Calculated results with some random noise added

crystal	space group	system	functional	remark	result
zinc-blende InP	F-43m	S on P's site next to a vacancy of In	approximate hybrid DFT (HSE06)	S_P–v_In can rearrange into a lower defect; v_In can rearrange into a lower defect	association energy ((S$_{\mathrm{P}}$-V$_{\mathrm{In}}$)[-1] formed from S$_{\mathrm{P}}$[+1] + V$_{\mathrm{In}}$[-2], positive if bound) 1.08 eV
α-quartz SiO$_2$	-	gallium dopant on a silicon site next to a phosphorus dopant on a silicon site	approximate hybrid DFT (HSE06)	-	association energy (Fermi level in the middle of the gap, positive if bound) 1.45 eV
4H-SiC	P63mc	As on Si's site next to O on C's site	approximate hybrid DFT (HSE06)	-	association energy ((As$_{\mathrm{Si}}$-O$_{\mathrm{C}}$)[+2] formed from As$_{\mathrm{Si}}$[+1] + O$_{\mathrm{C}}$[+1], positive if bound) 0.48 eV
C	Fd$\bar{3}$m, No. 227	substitutional germanium impurity next to a substitutional magnesium impurity	approximate hybrid DFT (HSE06)	-	association energy (neutral defects, positive if bound) 2.46 eV
monoclinic HfO2	P21/c	Sc on Hf's site next to interstitial Cu	approximate hybrid DFT (HSE06)	-	association energy ((Sc$_{\mathrm{Hf}}$-Cu$_{\mathrm{i}}$)[-2] formed from Sc$_{\mathrm{Hf}}$[-1] + Cu$_{\mathrm{i}}$[-1], positive if bound) 0.23 eV
ZnGaInO$_4$	P2/m, No. 10	aluminum dopant on a zinc site next to a silicon dopant on a gallium site, chemically ordered alloy	approximate hybrid DFT (HSE06)	-	association energy ((Al$_{\mathrm{Zn}}$-Si$_{\mathrm{Ga}}$)[+2] formed from Al$_{\mathrm{Zn}}$[+1] + Si$_{\mathrm{Ga}}$[+1], positive if bound) -0.34 eV
ZrSiO4	I41/amd	La on Zr's site next to a vacancy of O	approximate hybrid DFT (HSE06)	-	association energy ((La$_{\mathrm{Zr}}$-V$_{\mathrm{O}}$)[+1] formed from La$_{\mathrm{Zr}}$[-1] + V$_{\mathrm{O}}$[+2], positive if bound) 1.6 eV
Si-I	-	substitutional platinum impurity next to interstitial hydrogen	approximate hybrid DFT (HSE06)	-	association energy (neutral defects, positive if bound) 1.52 eV
HfSiO4	I41/amd	La on Hf's site next to Ti on Hf's site	approximate hybrid DFT (HSE06)	-	association energy (Fermi level in the middle of the gap, positive if bound) -0.34 eV
monoclinic Ga$_2$O$_3$	-	lithium dopant on a gallium site next to a nitrogen dopant on an oxygen site	approximate hybrid DFT (HSE06)	Li_Ga–N_O(+5) has rearranged away from the named sites; the host may rearrange around Li_Ga–N_O(+5); Li_Ga–N_O(+5) may not be converged	association energy ((Li$_{\mathrm{Ga}}$-N$_{\mathrm{O}}$)[+5] formed from Li$_{\mathrm{Ga}}$[+1] + N$_{\mathrm{O}}$[+4], positive if bound) 3.72 eV
wurtzite GaN	P63mc	B on Ga's site next to interstitial Be	approximate hybrid DFT (HSE06)	-	association energy (neutral defects, positive if bound) 2.03 eV
2H-WS2	P63/mmc	Mo on W's site next to a vacancy of S	approximate hybrid DFT (HSE06)	-	association energy (Fermi level in the middle of the gap, positive if bound) -0.03 eV
zinc-blende GaAs	F$\bar{4}$3m, No. 216	silicon dopant on a gallium site next to interstitial hydrogen	approximate hybrid DFT (HSE06)	-	association energy ((Si$_{\mathrm{Ga}}$-H$_{\mathrm{i}}$)[0] formed from Si$_{\mathrm{Ga}}$[+1] + H$_{\mathrm{i}}$[-1], positive if bound) 0.95 eV
ZrHfO$_4$	Pc, No. 7	aluminum dopant on a hafnium site next to an yttrium dopant on a hafnium site, chemically ordered alloy	approximate hybrid DFT (HSE06)	the host may rearrange around Al_Hf–Y_Hf(0)	association energy ((Al$_{\mathrm{Hf}}$-Y$_{\mathrm{Hf}}$)[0] formed from Al$_{\mathrm{Hf}}$[0] + Y$_{\mathrm{Hf}}$[0], positive if bound) 1.57 eV
anatase (TiO$_2$)	-	magnesium dopant on a titanium site next to a nitrogen dopant on an oxygen site	approximate hybrid DFT (HSE06)	-	association energy ((Mg$_{\mathrm{Ti}}$-N$_{\mathrm{O}}$)[0] formed from Mg$_{\mathrm{Ti}}$[-2] + N$_{\mathrm{O}}$[+2], positive if bound) 0.65 eV
CuAu-I ordered GaInAs$_2$	P$\bar{4}$m2, No. 115	sulfur dopant on an arsenic site next to a zinc dopant on a gallium site, chemically ordered alloy	approximate hybrid DFT (HSE06)	-	association energy (neutral defects, positive if bound) 1.35 eV
zinc-blende GaP	F-43m	Te on P's site next to Zn on Ga's site	approximate hybrid DFT (HSE06)	-	association energy ((Te$_{\mathrm{P}}$-Zn$_{\mathrm{Ga}}$)[0] formed from Te$_{\mathrm{P}}$[+1] + Zn$_{\mathrm{Ga}}$[-1], positive if bound) 0.75 eV
2H-AlN	-	sulfur dopant on a nitrogen site next to a sulfur dopant on a nitrogen site	approximate hybrid DFT (HSE06)	-	association energy (Fermi level at the valence band maximum, positive if bound) -0.68 eV
molybdenite (MoS$_2$)	P6$_3$/mmc, No. 194	oxygen dopant on a sulfur site next to a phosphorus dopant on a sulfur site	approximate hybrid DFT (HSE06)	-	association energy ((O$_{\mathrm{S}}$-P$_{\mathrm{S}}$)[0] formed from O$_{\mathrm{S}}$[0] + P$_{\mathrm{S}}$[-1] + h⁺, positive if bound) -0.1 eV
rock-salt MgO	-	boron dopant on a magnesium site next to a nitrogen dopant on an oxygen site	approximate hybrid DFT (HSE06)	B_Mg–N_O(+4) has rearranged away from the named sites; B_Mg–N_O(+4) may not be converged	association energy ((B$_{\mathrm{Mg}}$-N$_{\mathrm{O}}$)[+4] formed from B$_{\mathrm{Mg}}$[+1] + N$_{\mathrm{O}}$[+3], positive if bound) 3.42 eV
rutile SnO$_2$	P4$_2$/mnm, No. 136	tantalum dopant on a tin site next to an oxygen vacancy	approximate hybrid DFT (HSE06)	-	association energy (neutral defects, positive if bound) -0.41 eV
cubic Y2O3	Ia-3	N on O's site next to Si on Y's site	approximate hybrid DFT (HSE06)	N_O–Si_Y(+5) has rearranged away from the named sites; N_O–Si_Y(+5) may not be converged	association energy ((N$_{\mathrm{O}}$-Si$_{\mathrm{Y}}$)[+5] formed from N$_{\mathrm{O}}$[+4] + Si$_{\mathrm{Y}}$[+1], positive if bound) 1.4 eV
monoclinic ZrO2	P21/c	Mg on Zr's site next to N on O's site	approximate hybrid DFT (HSE06)	-	association energy ((Mg$_{\mathrm{Zr}}$-N$_{\mathrm{O}}$)[+2] formed from Mg$_{\mathrm{Zr}}$[-2] + N$_{\mathrm{O}}$[+4], positive if bound) 2.81 eV
diamond-cubic Ge	Fd-3m	P on Ge's site next to a vacancy of Ge	approximate hybrid DFT (HSE06)	-	association energy ((P$_{\mathrm{Ge}}$-V$_{\mathrm{Ge}}$)[-1] formed from P$_{\mathrm{Ge}}$[+1] + V$_{\mathrm{Ge}}$[-2], positive if bound) 1.26 eV